# Surrogate-model predictions for known or invented materials

| formula | theory | remark | electron barrier [eV] |
|---|---|---|---|
| WN(0001) (P-6m2) contact on SnS2(0001) (P-3m1) | ML-r2SCAN+rVV10 with HSE06 band edges | this method failed a lab check | 0.74 |
| P63/mmc NiSb(10-11) on P42/mnm GeO2(100) | ML-r2SCAN+rVV10 with HSE06 band edges | this method failed a lab check | 0.03 |
| Nb(100) (Im-3m) contact on Sc2O3(110) (Ia-3) | ML-r2SCAN+rVV10 with HSE06 band edges | this method failed a lab check | 1.25 |
| P63/mmc Co(0001) on F-43m GaP(100) | ML-r2SCAN+rVV10 with HSE06 band edges | this method failed a lab check | 1.57 |
| TaN(10-10) (P-62m) contact on CaSnO3(010) (Pnma) | ML-r2SCAN+rVV10 with HSE06 band edges | this method failed a lab check | 0.47 |
| YH2(110) (Fm-3m) contact on SrIn2P2(0001) (P63/mmc) | ML-r2SCAN+rVV10 with HSE06 band edges | this method failed a lab check | 0.69 |
| Mg(0001) (P63/mmc) contact on AlTaO4(010) (Pbcn) | ML-r2SCAN+rVV10 with HSE06 band edges | this method failed a lab check | 0.50 |
| YCu5(0001) (P6/mmm) contact on MoSe2(0001) (P63/mmc) | ML-r2SCAN+rVV10 with HSE06 band edges | this method failed a lab check | 0.50 |